Estimates, from a fitted model

# ML-estimated linear thermal expansion coefficient [10⁻⁶/K]; ML-estimated Youngs modulus [GPa]; ML-estimated atomic volume [Å³/atom]; ML-estimated bulk modulus [GPa]
Ge0.81Sn0.19 is 6.3, 96, 24.5, 70
Y0.2Zr0.8O1.893 is 9, 225, 12.07, 172
GeHoPt is 12, 153, 18.89, 137
Gd2MoO5 is 9, 171, 13.54, 145
Mo2HfGaC2 is 8, 272, 12.90, 212
Cu2BaAs2H2S9 is 16, 35.9, 21.1, 26.2
HgS3Sb is 16, 36.8, 24.2, 26.0
RbAsO3 is 29, 37.4, 17.48, 28.2